At the ML-HSE level, amorphous As31Si8S50Te11 (remark: a learned potential made the glass) shows a predicted band gap excluding tail states of 2.4 eV.
According to ML-HSE, a-Si₀.₈₉Y₀.₁₁O₁.₂₂₈N₀.₄₇₈ (remark: a learned potential made the glass) has a predicted E_g (with band tails) of 4.6 eV.
According to ML-r2SCAN+D3, a-As₃₁Sb₂₃Si₈Te₃₀Se₈ (remark: a learned potential made the glass) has a predicted band gap excluding tail states of 1.1 eV.
At the ML-HSE level, amorphous 33.9Al₂O₃-31.2La₂O₃-13.4Ta₂O₅-21.4SiO₂ (mol%) (remark: a learned potential made the glass) shows a predicted E_g (with band tails) of 5.4 eV.
According to ML-r2SCAN+D3, amorphous Ga8Sb9Ge6Te77 (remark: a learned potential made the glass) has a predicted band gap excluding tail states of 0.9 eV.
According to ML-HSE, a-Al₀.₄₇Si₀.₄₇Y₀.₀₆O₁.₀₅₆N₀.₄₅₃ (remark: a learned potential made the glass) has a predicted E_g (with band tails) of 4.4 eV.
According to ML-HSE, amorphous 90.7MgO-9.3Y₂O₃ (mol%) (remark: a learned potential made the glass) has a predicted E_g (with band tails) of 4.4 eV.
At the ML-r²SCAN level, a-Si₀.₆₇Sc₀.₃₃O₁.₃₁₂N₀.₃₄₉ (remark: a learned potential made the glass) shows a predicted E_g (with band tails) of 3.4 eV.
At the ML-HSE level, a-Si₃₀Sb₂₃S₄₇ (remark: a learned potential made the glass) shows a predicted band gap excluding tail states of 2.3 eV.
At the ML-HSE level, amorphous S62Ta38 oxynitride with 14% N (remark: a learned potential made the glass) shows a predicted E_g (with band tails) of 3.7 eV.
According to ML-HSE, amorphous 96.4SiO₂-3.6Y₂O₃ (mol%) (remark: a learned potential made the glass) has a predicted E_g (with band tails) of 6.3 eV.
According to ML-HSE, a-Ge₆Si₁₂Te₈₂ (remark: a learned potential made the glass) has a predicted band gap excluding tail states of 1.4 eV.
At the ML-HSE level, a-Si₀.₇₂Mg₀.₂₈O₀.₉₁₄N₀.₅₃₇ (remark: a learned potential made the glass) shows a predicted E_g (with band tails) of 4.3 eV.
At the ML-r2SCAN+D3 level, a-Ge₃₁Sb₇Se₆₂ (remark: a learned potential made the glass) shows a predicted band gap excluding tail states of 1.6 eV.
At the ML-HSE level, a-Sb₃₁As₁₀Al₁₅Se₄₄ (remark: a learned potential made the glass) shows a predicted band gap excluding tail states of 1.8 eV.
At the ML-r2SCAN+D3 level, a-Ge₂₁Sb₁₉S₅₆Te₄ (remark: a learned potential made the glass) shows a predicted band gap excluding tail states of 2.0 eV.
According to ML-r²SCAN, amorphous 98SiO₂-2Al₂O₃ (mol%) (remark: a learned potential made the glass) has a predicted E_g (with band tails) of 5.2 eV.
According to ML-HSE, amorphous 72.5TeO₂-17Sc₂O₃-10.5TiO₂ (mol%) (remark: a learned potential made the glass) has a predicted E_g (with band tails) of 3.7 eV.
According to ML-HSE, amorphous Ge36Si12Te45S7 (remark: a learned potential made the glass) has a predicted band gap excluding tail states of 1.5 eV.
At the ML-r2SCAN+D3 level, a-Ge₂₃Si₇Te₅₄Se₁₆ (remark: a learned potential made the glass) shows a predicted band gap excluding tail states of 1.1 eV.
At the ML-r²SCAN level, a-Si₀.₃₃Sc₀.₃₂Ta₀.₂₉Al₀.₀₆O₁.₃₅N₀.₄₀₃ (remark: a learned potential made the glass) shows a predicted E_g (with band tails) of 3.0 eV.
At the ML-r2SCAN+D3 level, a-Si₁₀Ge₇S₈₃ (remark: a learned potential made the glass) shows a predicted band gap excluding tail states of 2.5 eV.
According to ML-HSE, a-Ga₁₄Te₈₆ (remark: a learned potential made the glass) has a predicted band gap excluding tail states of 1.2 eV.